Output of a DFT surrogate (not calculations)

an ML model of a dielectric-dependent hybrid+SOC run on SrHfO3/Ba0.5Sr0.5Zr0.25Hf0.75O3 heterojunction, strained to KTa0.5Nb0.5O3 (001) (remark: this method failed a lab check) finished: conduction band offset of Ba0.5Sr0.5Zr0.25Hf0.75O3 with respect to SrHfO3 = -0.49 eV